These calculated values have been blurred a little, so none is exact.

The approximate DFT-HSE06 result for the E_b (neutral defects, > 0 is attractive) of a V_N-In_Ga pair in wurtzite gallium nitride (P6₃mc) is 0.9 eV.
The value we adopt for the approximate DFT-HSE06 E_b (neutral defects, > 0 is attractive) of a V_Si-C_Si pair in α-quartz silica (remark: C_Si–v_Si(0) may not be converged; C_Si–v_Si can rearrange into a lower defect) is about 0.39 eV.
The E_b (neutral defects, > 0 is attractive) for a Hᵢ-Hᵢ pair in quartz-type germanium dioxide, according to approximate DFT-HSE06, is about 2.52 eV.
When a Sr_Hf-Nb_Hf pair in monoclinic hafnium oxide (P2₁/c) (remark: the host may rearrange around Sr_Hf(0)) is treated with approximate DFT-HSE06, the E_b (neutral defects, > 0 is attractive) is 3.3 eV.
The E_b (neutral defects, > 0 is attractive) for Ge on Ga's site next to interstitial O in β-Ga2O3 (C2/m), according to approximate DFT-HSE06, is about 0.8 eV.
Using approximate DFT-HSE06, we find that the E_b (neutral defects, > 0 is attractive) for a Niᵢ-C_Si pair in diamond cubic silicon (Fd3̄m) is about -0.32 eV.
With the approximate DFT-HSE06 functional, the E_b (neutral defects, > 0 is attractive) for a Zn_Ga-N_O pair in InGaZnO₄ (IGZO) (P2/m, ordered alloy) works out to about 0.31 eV.
Entry for a Fᵢ-B_Si pair in 4H-silicon carbide (P6₃mc) (remark: B_Si–F_i can rearrange into a lower defect): approximate DFT-HSE06 E_b (neutral defects, > 0 is attractive) = about 3.72 eV.
Estimated E_b (neutral defects, > 0 is attractive) for a Ti_Al-Hf_Al pair in wurtzite aluminum nitride (approximate DFT-HSE06): 0.3 eV.
In approximate DFT-HSE06, the E_b (neutral defects, > 0 is attractive) associated with a Be_Si-B_C pair in 4H-silicon carbide (remark: B_C–Be_Si can rearrange into a lower defect) is about 1.72 eV.
If you need the E_b (neutral defects, > 0 is attractive) for a Hᵢ-P_Si pair in HfSiO₄ (hafnium silicate) (I4₁/amd), approximate DFT-HSE06 gives 3.79 eV.
As for a V_Cu-Mg_Cu pair in Cu₂O (cuprous oxide) (Pn3̄m) (remark: the host may rearrange around v_Cu(0)), the E_b (neutral defects, > 0 is attractive) with approximate DFT-HSE06 comes out at 3.50 eV.
Property: E_b (neutral defects, > 0 is attractive); system: Al on B's site next to Mg on B's site in h-BN (P63/mmc) (remark: Al_B–Mg_B(0) has rearranged away from the named sites); approximate DFT-HSE06 value: 0.9 eV.
Approximate DFT-HSE06 predicts the E_b (neutral defects, > 0 is attractive) for a V_Se-Cl_Se pair in zinc blende ZnSe (remark: the host may rearrange around Cl_Se–v_Se(0)) to be about 0.6 eV.
The approximate DFT-HSE06 prediction for the E_b (neutral defects, > 0 is attractive) of a Ga_Si-C_Si pair in diamond cubic silicon (Fd3̄m) is about 0.85 eV.
The entry for a Fᵢ-F_C pair in 4H-silicon carbide (P6₃mc) records the approximate DFT-HSE06 E_b (neutral defects, > 0 is attractive) as about 5.44 eV.
In this work, the E_b (neutral defects, > 0 is attractive) for a S_C-Ge_Si pair in 4H-silicon carbide at the approximate DFT-HSE06 level is about -0.9 eV.
Using approximate DFT-HSE06, we find that the E_b (neutral defects, > 0 is attractive) for a P_Se-Nb_W pair in 2H-tungsten diselenide is about 0.33 eV.
